{"compound": "Al0.5Ga0.5As0.125P0.875/GaP on a (001) GaAs substrate", "method": "ML-HSE06 + SOC", "remark": "this method failed a lab check", "Ec(GaP) - Ec(Al0.5Ga0.5As0.125P0.875) [eV]": 0.07}